The following values are all machine-learning estimates of the named functional's results, rather than calculations or measurements. Some random noise has been added.

With the estimated HSE06 functional, the binding energy for neutral pair from neutral constituents (positive if bound) for the vacancy–nitrogen complex (v$_\text{Ti}$–N$_\text{O}$) in tetragonal strontium titanate (I4/mcm) works out to 1.94 eV.
For the Br_O-Pt_i complex in quartz-type germanium dioxide, we find the estimated HSE06 binding energy for neutral pair from neutral constituents (> 0 is attractive) to be 1.6 eV.
The entry for Si on In's site next to interstitial Mo in CuAu-I ordered InGaAs2 (P-4m2, an ordered alloy) records the estimated HSE06 Eb for neutral defects (isolated defects minus complex) as 0.8 eV.
This section concerns the Ti-Fe pair (Ti(B)–Fe(i)) in hexagonal boron nitride, whose pairing energy (positive means attraction) for neutral defects in estimated HSE06 is 1.6 eV.
At the estimated HSE06 level, the pairing energy (neutral pair from neutral constituents, energy released on pairing) for the (Si_P–Pdᵢ) defect complex in GaP (gallium monophosphide) is 2.1 eV.
